Estimates, from a fitted model

# ML-estimated polycrystalline Young's modulus [GPa]; ML-estimated Debye temperature [kelvins]; ML-estimated total thermal conductivity [W m⁻¹ K⁻¹]
Lu0.9Co6P1.2Si4.8 = 286 550 19
SmHo2NbO7 = 196 440 0.9
Fe0.38Ni0.62 = 204 440 120
Ga25Ge7 = 75 270 32
Rh0.4Zr0.6 = 76 200 7.0
AlFe0.8Co0.2 = 244 590 11
CrTa0.9Nb0.1O4 = 282 540 4.1
C5 Hf1 Nb4 = 480 720 36
SiNiO3 = 200 660 7.1
Hf9 N1 V8 Zr2 = 123 230 6.6
As1 La1 N1 Pt2 = 161 250 9
Nd1.2O3Sm0.8 = 155 380 2.1
Al2 Ca1 Li2 Mn2 = 79 390 9
Si0.34Mn2.66 = 206 470 7.1
N2 Zn1 Zr1 = 232 490 7.4
Mn2 Pr1 = 66 230 3.5
B0.14C0.86Rh3Y = 194 360 4.7
Hf0.05Ti0.95N = 460 800 51
GdPd2 [Fd-3m] = 120 230 16
LiZrMo = 91 300 26
Au1 Eu1 Te1 = 61 160 1.1
Ga3.97Dy0.03SnO8 = 198 510 8
GaSi7 = 133 520 17
CeAs0.16Ga1.84 = 113 280 3.5
C4 Ge1 N4 S1 = 13.9 200 4.7
Ni0.85Pd0.15 = 200 410 140
Au3Si5 = 119 280 22
Dy3 Nb1 S7 = 101 300 0.8
B0.94Si0.06As = 256 630 260
Li1 Si10 V2 = 236 690 12
cubic Ti0.7Si0.3N [Fm-3m] = 415 820 27
LaAl0.1Ni4.9 = 162 370 33